Estimated by a model fitted to DFT

Crystal & Space group & Case & Theory & Remark & Result \\
\hline
Si & - & Be_Si–V_Si center & ML-estimated hybrid DFT (HSE06) & shallow levels aren't counted & (0/−) charge transition level above the VBM 0.62 eV \\
4H-SiC & P6_3mc, No. 186 & I_C–Si_i center & estimated hybrid DFT (HSE06) & - & Eb ((I_C–Si_i)^0 formed from I_C^0 + Si_i^0, positive if bound) 2.29 eV \\
α-Al2O3 & R-3c & Be on Al's site next to Mg on Al's site & surrogate hybrid DFT (HSE06) & - & Eb (neutral defects, positive if bound) 0.88 eV \\
ordered Hf0.5Zr0.5O2 & Pc, No. 7 & Ta_Hf–Co_i center, compositionally ordered alloy & ML-predicted hybrid DFT (HSE06) & - & Eb (neutral defects, positive if bound) 0.46 eV \\
GaN & - & Ge_Ga–Li_i center & ML-estimated hybrid DFT (HSE06) & shallow levels aren't counted & (2+/0) charge transition level above the VBM 3.19 eV \\
monoclinic ZrO2 & P2_1/c, No. 14 & Ba_Zr–N_i center & estimated hybrid DFT (HSE06) & shallow levels aren't counted & (+/0) charge transition level above the VBM 1.55 eV \\
β-Ga2O3 & - & N_O–Na_i center & ML-estimated hybrid DFT (HSE06) & shallow levels aren't counted & (+/0) charge transition level above the VBM 1.92 eV \\
zinc-blende ZnS & - & Ga_Zn–La_Zn center & estimated hybrid DFT (HSE06) & shallow levels aren't counted & (2+/0) charge transition level below the CBM 0.72 eV \\
monoclinic HfO2 & - & V_Hf–N_i center & estimated hybrid DFT (HSE06) & - & Eb (neutral defects, positive if bound) 4.99 eV \\
Ge & - & interstitial Br diffusion, -1 charge state & surrogate DFT (r2SCAN) & - & migration barrier 1.12 eV \\
AlN & - & As_Al–Sc_Al center & ML-estimated hybrid DFT (HSE06) & - & Eb ((As_Al–Sc_Al)^+ formed from As_Al^+ + Sc_Al^0, positive if bound) 0.21 eV \\
α-quartz SiO2 & P3_221, No. 154 & interstitial vanadium diffusion, +3 charge state & ML-predicted DFT (r2SCAN) & - & migration barrier 0.55 eV \\